Estimated by a model fitted to DFT

At the surrogate HSE06 hybrid DFT level, the H_i–F_As complex in zinc blende gallium arsenide [F-43m, #216] (remark: shallow levels aren't counted) shows a transition level (1−/1+) below E_c of 0.22 eV.

At the estimated r2SCAN meta-GGA level, migration of the Mn interstitial in monoclinic hafnium oxide [P21/c, #14] (q=0) shows a migration barrier of 2.61 eV.

According to ML-estimated r2SCAN meta-GGA, migration of the As interstitial in 4H-silicon carbide [P63mc, #186] (q=+3) has a migration barrier of 2.55 eV.

At the ML-predicted HSE06 hybrid DFT level, the Y_Al–Be_La complex in rhombohedral lanthanum aluminate (remark: shallow levels aren't counted) shows a double donor level (1+/2+) above E_v of 0.21 eV.

At the ML-estimated r2SCAN meta-GGA level, W migration by the interstitial mechanism in Si [Fd-3m] (diamond-cubic, charge -1) shows a migration barrier of 1.5 eV.

According to surrogate HSE06 hybrid DFT, the F_i–K_Zr complex in m-zirconia has a pair binding energy ((K_Zr-F_i)^0 formed from K_Zr^0 + F_i^0, positive means attraction) of 1.84 eV.

At the surrogate HSE06 hybrid DFT level, the Y_Si–Sn_Hf complex in hafnon (hafnium silicate) shows a pair binding energy ((Sn_Hf-Y_Si)^2- formed from Sn_Hf^1- + Y_Si^1-, positive means attraction) of 0.02 eV.

At the ML-predicted HSE06 hybrid DFT level, the Sc_B–Ag_B complex in h-boron nitride (remark: shallow levels aren't counted) shows a donor level (0/1+) above E_v of 0.57 eV.

At the ML-estimated HSE06 hybrid DFT level, the W_Ga–Al_Ga complex in wurtzite gallium nitride [P63mc, #186] (remark: shallow levels aren't counted) shows a double donor level (1+/2+) above E_v of 1.87 eV.

According to ML-HSE06 hybrid DFT, Fe on Al's site next to interstitial N in wurtzite AlN [P63mc] has a pair binding energy ((Fe_Al-N_i)^2+ formed from Fe_Al^0 + N_i^2+, positive means attraction) of 0.62 eV.

According to ML-estimated r2SCAN meta-GGA, Sb migration by the interstitial mechanism in MgO [Fm-3m] (rock-salt, charge +1) has a migration barrier of 0.84 eV.

At the ML-HSE06 hybrid DFT level, C on O's site next to Fe on Sr's site in tetragonal SrTiO3 [I4/mcm] (remark: shallow levels aren't counted) shows a double acceptor level (2−/1−) above E_v of 2.87 eV.

At the ML-HSE06 hybrid DFT level, the Ni_i–H_i complex in calcium fluoride [Fm-3m, #225] shows a pair binding energy ((H_i-Ni_i)^1+ formed from H_i^1+ + Ni_i^0, positive means attraction) of 0.81 eV.

According to estimated HSE06 hybrid DFT, migration of the P interstitial in zinc blende ZnSe [F-43m, #216] (q=+1) has a migration barrier of 0.74 eV.

At the ML-predicted HSE06 hybrid DFT level, the Ni_i–C_Ti complex in anatase titanium dioxide shows a pair binding energy ((C_Ti-Ni_i)^1- formed from C_Ti^0 + Ni_i^0 + e⁻, positive means attraction) of 1.18 eV.

According to ML-HSE06 hybrid DFT, the Fe_i–Ta_Al complex in cubic aluminum arsenide (remark: shallow levels aren't counted) has a triple donor level (2+/3+) below E_c of 1.95 eV.

At the ML-HSE06 hybrid DFT level, the N_i–Ca_Sn complex in rutile tin dioxide shows a pair binding energy ((Ca_Sn-N_i)^1+ formed from Ca_Sn^1- + N_i^2+, positive means attraction) of 2.87 eV.

According to ML-HSE06 hybrid DFT, the Sb_W–N_S complex in 2H-tungsten disulfide (remark: shallow levels aren't counted) has a double acceptor level (2−/1−) above E_v of 0.81 eV.

According to surrogate HSE06 hybrid DFT, migration of the Sb interstitial in zinc blende cadmium telluride [F-43m, #216] (q=+3) has a migration barrier of 1.05 eV.

According to surrogate HSE06 hybrid DFT, the Te_O–Mo_In complex in bixbyite indium oxide has a pair binding energy ((Mo_In-Te_O)^3+ formed from Mo_In^3+ + Te_O^0, positive means attraction) of 0.31 eV.

According to estimated HSE06 hybrid DFT, the Y_Si–Sn_Si complex in α-quartz silica [P3221, #154] (remark: shallow levels aren't counted) has an acceptor level (1−/0) above E_v of 2.28 eV.

At the surrogate r2SCAN meta-GGA level, Ag migration by the interstitial mechanism in InGaAs2 [P-4m2] (ordered zinc-blende, charge +2) shows a migration barrier of 0.58 eV.

At the ML-estimated HSE06 hybrid DFT level, Zr migration by the interstitial mechanism in Sc2O3 [Ia-3] (bixbyite, charge +2) shows a migration barrier of 2.23 eV.

At the surrogate HSE06 hybrid DFT level, the P–vacancy pair moving on the O sublattice in corundum alumina [R-3c, #167] (q=+1) shows a migration barrier of 2.68 eV.